These notes report only estimates from a machine-learned model of what the named methods would give, not calculations or measurements. Some random noise has been added.

For a vacancy whose nearest neighbours include three Al in germanium after capturing one F atom in an interstitial position, the attachment energy (one extra neutral interstitial joining a neutral cluster, positive if bound) expected from surrogate HSE06 is 3.7 eV.
With surrogate HSE06, the binding energy (positive if they attract) (between neutral defects) for interstitial Ni next to interstitial O in diamond-cubic Ge (Fd-3m) is 0.7 eV.
With exchange and correlation described by surrogate HSE06, the binding energy (neutral defects, energy released on pairing) for N on Si's site next to Se on Si's site in zinc-blende SiGe (F-43m, an ordered alloy) is about 0.9 eV.
Density functional theory with surrogate HSE06 puts the total neutral-cluster binding energy for a single S3CV defect in diamond cubic Si at about 8.8 eV.
If you need the E_bind for neutral pair from neutral constituents (> 0 is attractive) for the (Hᵢ + Tiᵢ) complex in Si, surrogate HSE06 gives 1.5 eV.
The surrogate HSE06 number for the complex binding energy (positive = bound) for neutral defects of a complex of a Ta atom occupying a Ge lattice site and a Br atom occupying a Si lattice site (TaGe–BrSi) in zinc-blende SiGe (ordered alloy structure) is 1.7 eV.
With exchange and correlation described by surrogate HSE06, the total binding energy (fully separated minus clustered, neutral charge states throughout) for a vacancy whose nearest neighbours include one Zn and two Bi in diamond cubic elemental silicon is 6.0 eV.
The entry for the Zr_i–B_Ge complex in germanium records the surrogate HSE06 binding energy (positive if they attract) (between neutral defects) as 1.6 eV.
Property: binding energy (positive if they attract) (between neutral defects); system: a vacancy of Ge next to Cu on Ge's site in diamond-cubic Ge (Fd-3m); surrogate HSE06 value: about 1.0 eV.
Going by surrogate HSE06, the incremental interstitial binding energy for an extra S atom between lattice sites bound to the SbV cluster in diamond-cubic Ge (Fd-3m) (remark: all defects neutral) should be 3.0 eV.
In the case of a vacancy decorated with two Al and one P on adjacent substitutional sites in germanium (Ge), the total binding energy (energy released on assembling the neutral cluster from isolated neutral defects) from surrogate HSE06 is 2.34 eV.
Applied to Sr on Ge's site next to interstitial W in diamond-cubic Ge (Fd-3m), surrogate HSE06 gives the E_bind (neutral pair from neutral constituents, energy released on pairing) as 2.2 eV.
The surrogate HSE06 data give the binding energy (positive if they attract) (between neutral defects) for In on Ge's site next to interstitial Al in diamond-cubic Ge (Fd-3m) as 1.34 eV.
According to surrogate HSE06, the Eb (neutral pair from neutral constituents, > 0 is attractive) for the Cd_Si–Sn_Ge center in zinc-blende Si0.5Ge0.5 (chemically ordered alloy) equals -0.1 eV.
For a system consisting of Re_{Si}-Taᵢ in diamond cubic Si (No. 227), the surrogate HSE06 binding energy (positive if they attract) (between neutral defects) is 2.03 eV.
As for the defect in diamond-cubic Ge (No. 227) made by adding an extra W atom between lattice sites to the vacancy-centred Bi2V cluster (remark: all defects neutral), the interstitial-to-cluster binding energy with surrogate HSE06 comes out at 2.03 eV.
